Estimates for ideal, clean interfaces

1. R-3m RbLaO2(10-14) on P21/m TiS3(001): ML-r²SCAN+rVV10 work of separation 0.55 J/m²
2. R-3c Ni3C(01-12) on R-3m PtCoO2(01-12): ML-r²SCAN+rVV10 work of separation 2.74 J/m²
3. tetragonal Zr9S2(001) on a cubic lanthanum monoselenide (100) substrate: ML-r²SCAN+rVV10 work of separation 1.6 J/m²
4. P63/mmc Zn(0001) on F-43m GaAs(111)A: ML-r²SCAN+rVV10 (remark: this method failed a lab check: work of separation) work of separation 0.95 J/m²
5. cubic yttrium antimonide (100) on a monoclinic vanadium pentoxide (001) substrate: ML-r²SCAN+rVV10 (remark: this method failed a lab check: work of separation) work of separation 1.12 J/m²
6. Pa-3 PtP2(100) on C2/m Al2O3(100): ML-r²SCAN+rVV10 work of separation 0.4 J/m²
7. cubic PdCu3(110) on a β-Co(110) substrate: ML-r²SCAN+rVV10 work of separation 4.61 J/m²
8. orthorhombic yttrium monosilicide (010) on a cubic holmium monotelluride (100) substrate: ML-r²SCAN+rVV10 work of separation 1.18 J/m²
9. P42/mnm V8N(100) on Pm-3n Mo3Ga(110): ML-r²SCAN+rVV10 work of separation 5.72 J/m²
10. 413 MAX phase AlTi4N3(0001) on a rhombohedral antimony triiodide (0001) substrate: ML-r²SCAN+rVV10 (remark: this method failed a lab check: work of separation) work of separation 1.81 J/m²
11. titanium disilicide (001) [Fddd] on a rhombohedral PdCoO2(01-15) substrate: ML-r²SCAN+rVV10 work of separation 3.57 J/m²
12. tetragonal Hf2Ge(101) on a cubic Sr3SnO(100) substrate: ML-r²SCAN+rVV10 work of separation 1.63 J/m²